Estimated by a model fitted to DFT

Within ML-estimated HSE06, a nearest-neighbor Sn_{Hf}–Ti_{Hf} pair in HfO₂ [Pca2₁] is found to have a binding energy (positive if they attract) (Sn_Hf(0) + Ti_Hf(+1) → Sn_Hf–Ti_Hf(+1)) of 0.14 eV.